# Estimates from a network trained on simulations for materials that may not exist

a-HfO2 covered by SnTi, interfacial oxygen 7 nm⁻² by ML-DFT-r2SCAN (remark: a learned potential made the glass) → unrelaxed work of separation 3.34 J/m^2